Surrogate-model predictions for possibly hypothetical materials (not simulated directly)

compound & symmetry & functional & average elastic wave velocity vm [km s⁻¹] \\
\hline
Ga15Sc & P-6m2 & ML-DFT (r2SCAN) & 1.53 \\
Zn2Pd4Si & C2/m & ML-DFT (r2SCAN) & 2.26 \\
BaYAuSe2S & Cmcm & ML-r2SCAN+rVV10 & 2.42 \\
intermetallic InAu4 & I4/m & ML-DFT (r2SCAN) & 1.204 \\
LiBiSCl2 & Cmcm & ML-DFT (r2SCAN) & 2.26 \\
TaRuGaAl & I-4m2 & ML-DFT (r2SCAN) & 2.95 \\
yttrium zinc germanide (Y3Zn2Ge4) & R-3m & ML-DFT (r2SCAN) & 3.12 \\
barium strontium beryllium nitride (BaSrBe4N4) & P4/mbm & ML-r2SCAN+rVV10 & 4.51 \\
lanthanum lithium yttrium sulfide (La2LiYS5) & Ima2 & ML-DFT (r2SCAN) & 3.21 \\
V2Co5Sn7Pb2 & P6/mmm & ML-DFT (r2SCAN) & 2.43 \\
intermetallic TaHfW4 & P21/c & ML-DFT (r2SCAN) & 2.73 \\
Sc5AsSn4 & P4/mmm & ML-DFT (r2SCAN) & 2.77 \\
radium yttrium tantalum oxide (Ra2YTaO6) & Fm-3m & ML-DFT (r2SCAN) & 3.56 \\
barium gallium antimonide (Ba5Ga5Sb) & P-6m2 & ML-DFT (r2SCAN) & 2.19 \\
Fe2Pt8Si & C2/m & ML-DFT (r2SCAN) & 2.08 \\
intermetallic Sc5Pd6Cu & Immm & ML-DFT (r2SCAN) & 2.31 \\
La4Te2CoS & P2/m & ML-r2SCAN+rVV10 & 2.43 \\
La2C2Cl & C2/c & ML-DFT (r2SCAN) & 2.56 \\
yttrium cobalt lutetium carbide (Y2CoLuC) & P4/mmm & ML-DFT (r2SCAN) & 3.06 \\
strontium platinum oxide (SrPtO3) & P63cm & ML-DFT (r2SCAN) & 2.49 \\
IrGeO & Pca21 & ML-DFT (r2SCAN) & 3.01 \\
Ra4Mg3Zn4CoP8O32 & P1 & ML-r2SCAN+U & 2.96 \\
intermetallic La4Zn2NiRu & R3m & ML-DFT (r2SCAN) & 1.53 \\
Ti2NiP2 & P63/mmc & ML-DFT (r2SCAN) & 4.37 \\